Surrogate-model predictions

| formula | space group | case | functional | remark | result |
|---|---|---|---|---|---|
| monoclinic HfO2 | - | Ag on the Hf site paired with Lu on the Hf site | ML-predicted DFT-HSE06 | shallow levels aren't counted | transition level above valence band (-3/-4) 2.34 eV |
| rutile GeO2 | - | P on the Ge site paired with Ti on the Ge site | estimated DFT-HSE06 | - | binding energy (positive if they attract) (P_Ge(-1) + Ti_Ge(0) → P_Ge–Ti_Ge(-1)) 0.38 eV |
| Si | - | substitutional Al paired with substitutional Pd | estimated DFT-HSE06 | - | binding energy (positive if they attract) (Fermi level at mid-gap) 0.7 eV |
| cubic B1 N1 | F-43m | W on the B site paired with Na in an interstitial position | ML-estimated DFT-HSE06 | - | binding energy (positive if they attract) (W_B(+3) + Na_i(+1) → W_B–Na_i(+4)) -1.65 eV |
| Al1 N1 | - | Sc on the Al site paired with Co in an interstitial position | surrogate DFT-HSE06 | - | binding energy (positive if they attract) (between neutral defects) 0.52 eV |
| alpha-quartz SiO2 | P3221 | Zn on Si's site next to a vacancy of Si | estimated DFT-HSE06 | - | binding energy (positive if they attract) (between neutral defects) 2.68 eV |
| Ga1 N1 | - | Te on the N site paired with a Ga interstitial | ML-DFT-HSE06 | - | binding energy (positive if they attract) (Te_N(+1) + Ga_i(+3) → Te_N–Ga_i(+4)) -1.07 eV |
| cubic diamond (C) | - | substitutional Ge paired with substitutional Zr | ML-estimated DFT-HSE06 | - | binding energy (positive if they attract) (between neutral defects) -2.17 eV |
| 4H-SiC | - | Co on the Si site paired with Mg on the Si site | ML-predicted DFT-HSE06 | - | binding energy (positive if they attract) (between neutral defects) 0.93 eV |
| bixbyite In2O3 | Ia-3 | Ge on In's site next to S on O's site | surrogate DFT-HSE06 | - | binding energy (positive if they attract) (Ge_In(+1) + S_O(+6) → Ge_In–S_O(+7)) -1.13 eV |
| hexagonal La2O3 | P-3m1 | C on La's site next to C on La's site | ML-predicted DFT-HSE06 | shallow levels aren't counted | transition level above valence band (-2/-4) 4.1 eV |
| Mg1 O1 | - | vacancy-assisted diffusion of substitutional Y on Mg sites, q=-1 | ML-estimated DFT-r2SCAN | - | migration barrier 2.94 eV |
| monoclinic ZrO2 | - | C on the Zr site paired with Se on the O site | ML-estimated DFT-HSE06 | shallow levels aren't counted | transition level above valence band (+4/+2) 1.18 eV |
| α-Al2O3 | R-3c | P on the O site paired with an O monovacancy | ML-estimated DFT-HSE06 | shallow levels aren't counted | transition level below conduction band (-2/-3) 0.12 eV |
| β-Si3N4 | P63/m | Sr on Si's site next to Zn on Si's site | ML-DFT-HSE06 | shallow levels aren't counted | transition level above valence band (-1/-2) 1.75 eV |
| Ga1 Sb1 | - | Ta interstitial migration, q=0 | surrogate DFT-r2SCAN | - | migration barrier 1.42 eV |
| CdTe | F-43m | Ta migration by the interstitial mechanism, zinc-blende, charge 0 | ML-DFT-r2SCAN | - | migration barrier 1.1 eV |
| HfSiO4 | I41/amd | Sb on Si's site next to W on Hf's site | surrogate DFT-HSE06 | - | binding energy (positive if they attract) (Sb_Si(+1) + W_Hf(+2) → Sb_Si–W_Hf(+3)) -0.55 eV |
| orthorhombic N2 O1 Si2 | Cmc21 | Cl on the N site paired with Zn on the Si site | surrogate DFT-HSE06 | - | binding energy (positive if they attract) (Cl_N(+2) + Zn_Si(-1) → Cl_N–Zn_Si(+1)) 2.78 eV |
| Ge | - | vacancy-assisted diffusion of substitutional P on Ge sites, q=0 | ML-estimated DFT-r2SCAN | - | migration barrier 1.31 eV |